| Crystal | Symmetry | Theory | Bulk modulus B [GPa] |
|---|---|---|---|
| Li4P4Sr3 | Immm | ML-r2SCAN | 48 |